{"formula": "orthorhombic Hg₃Bi₂O", "sg": "No. 63", "xc": "ML-r2SCAN+rVV10", "bulk/shear modulus ratio": 4.74}
{"formula": "CaCu2B2C", "sg": "I4/mmm", "xc": "ML-DFT-r2SCAN", "ε″ (interband, 1.5 eV)": 12.1}
{"formula": "hexagonal K₃GdGe₂O₇", "sg": "No. 193", "xc": "ML-DFT-r2SCAN", "zero-point energy correction [meV atom⁻¹]": 56.9}
{"formula": "Mg3P6Ru11", "sg": "P4bm", "xc": "ML-DFT-r2SCAN", "energetic preference for ferromagnetism over the lowest-lying alternative ordering [meV per magnetic atom]": 0}